* GdLiCs2I6 (Fm-3m, No. 225): ML-hybrid DFT (HSE06) predicted E_gap 3.8 eV